monoclinic Ni$_5$O$_6$ (C2/m) by ML-r2SCAN -> bulk modulus 177 GPa
cubic Ni$_2$AgGa (Fm$\bar{3}$m) by ML-r2SCAN -> bulk modulus 162 GPa
orthorhombic Ge$_3$ZnO (Cmcm) by ML-LDA -> bulk modulus 84 GPa
rhombohedral Cu$_2$Si$_2$GePdPt$_2$ (R3m) by ML-r2SCAN -> bulk modulus 163 GPa
cubic ThZn$_2$Ga (Pm$\bar{3}$n) by ML-r2SCAN -> bulk modulus 90 GPa
tetragonal Er$_2$Pd$_2$Pt$_4$B (P4/mmm) by ML-r2SCAN -> bulk modulus 180 GPa
trigonal Fe$_2$CoNiSb$_4$ (P$\bar{3}$m1) by ML-PBEsol -> bulk modulus 137 GPa
monoclinic TiMnFe$_2$Ir$_2$Si$_2$ (C2) by ML-r2SCAN -> bulk modulus 219 GPa